Q: What does ML-r²SCAN give for clinopyroxene MnCaSi2O6(110) surface?
A: The specific surface energy is 0.9 J/m².

Q: What does ML-r²SCAN give for monoclinic HgFe2GeTeSe3(110) surface (Cm)?
A: The specific surface energy is 0.3 J/m².